Estimates, from a fitted model

# ML-estimated band gap [eV]; ML-estimated Debye temperature [K]; ML-estimated ΔH_f [eV/at.]
BaSrTeF: 2.54 200 -2.70
Fe0.17Zr0.85Hf0.15Se2: 0.41 231 -1.42
La2(CO2)3: 4.52 352 -2.44
CuAl0.6Ga0.4Te2: 1.61 229 -0.42
K3La4Sb3PtO16: 2.65 386 -2.53
Rb2PdCl4Br2: 1.76 151 -1.28
Li2Mn0.05Cu0.95O2: 2.05 492 -1.65
Zn0.98Sb0.02O (space group P63mc): 3.24 421 -1.80
K0.2Na0.8EuSiS4: 1.83 238 -1.50
Na4GeS4 (space group Pnma): 3.33 279 -1.18
La0.9Sc0.1H3: 1.95 405 -0.60
SrGaKSe3: 2.78 196 -1.51
strontium bromide iodide: 5.54 156 -2.24
RbMo3Se3Cl4 (space group P31c): 1.62 174 -1.10
BaSe0.1S0.9O4: 7.09 299 -2.49
Cu0.8206K0.0714Al5.503Se7.605: 2.63 254 -1.01
AlCdBr4: 4.10 127 -1.23
Ge0.49Ru0.51Se2: 1.00 230 -0.45
Zn1.65Cu1.28Ru0.04P2O8: 2.99 425 -2.07
Cs0.95Rb0.05Cl2 (space group Pnma): 3.71 118 -1.58
Y3Mg2Te2As3Se12: 1.22 213 -1.01
LuTl3O9: 2.14 255 -1.18
Fe0.17HfO1.5Te0.5: 1.24 298 -2.87
Sb2Se2.84S0.16: 1.16 174 -0.26